These calculated values have been blurred a little, so none is exact

According to approximate r2SCAN, Na migration by the interstitial mechanism in HfO2 (P21/c) (monoclinic, charge +1) has a hopping barrier for long-range diffusion (within the (-1 0 2) plane) of 2.68 eV.
At the approximate HSE06 level, sulfur migration by the interstitial mechanism in SiC (F-43m) (3C, charge +2) shows a hopping barrier for long-range diffusion (in all three dimensions) of 2.53 eV.